1. Y4FeRh [#15]: ML-r2SCAN reflectance (633 nm) 51.5 %
2. Nb3GaGe2Au6 [Cm]: ML-r2SCAN reflectance (633 nm) 55.3 %
3. Au6Ga2Ge [C2/m]: ML-r2SCAN reflectance (633 nm) 75.4 %
4. TbTl4As7Ru7 [#156]: ML-r2SCAN reflectance (633 nm) 48.8 %
5. Ba8Mg3Ta9Zn16Ga4 [Pm]: ML-r2SCAN reflectance (633 nm) 54.1 %
6. La11Ag7Sn3Pd15 [#160]: ML-r2SCAN reflectance (633 nm) 51.3 %
7. TaVIrSi [#47]: ML-r2SCAN reflectance (633 nm) 54.8 %
8. Ti4Si2TcNiF [Cmcm]: ML-r2SCAN reflectance (633 nm) 53.0 %